Estimated by a model fitted to DFT

ML-estimated HSE06 gives the nearest-neighbour configuration of Ga on the C sublattice and the C vacancy in diamond (remark: shallow levels aren't counted) a thermodynamic charge transition level (+1/0) from the valence band of 0.52 eV.
ML-predicted HSE06 gives the nearest-neighbour configuration of K substituting for Si and B substituting for Si in alpha-quartz SiO2 [P3221] (remark: shallow levels aren't counted) a transition level below conduction band (+1/0) of 6.69 eV.